# A fitted model's guesses for materials that may not exist

1. MgLu2SiO6 (P2_1/c): ML-HSE static ε_r 15.5